Estimates, from a fitted model

For each compound: ML-estimated band gap [eV]; ML-estimated enthalpy of formation [eV/atom]; ML-estimated characteristic Debye temperature [K]; ML-estimated thermal conductivity κ [W/(m K)]
Gd4Si(SeO)4 is 1.99 -2.82 279 1.54
Cd0.98Ca0.02S (P63mc) is 2.52 -0.80 213 8.0
Cu0.2Ag0.8I is 2.81 -0.33 111 0.279
CoSbAs is 0.33 -0.26 401 7.8
Lu0.2ZnCr1.8Se4 is 1.28 -0.86 267 2.61
PrYO3 is 5.32 -3.84 442 2.38
Si0.94Sn0.06 is 0.93 -0.02 549 31.3
Li2SrCe0.97Pr0.03Te4 is 1.40 -1.48 188 1.14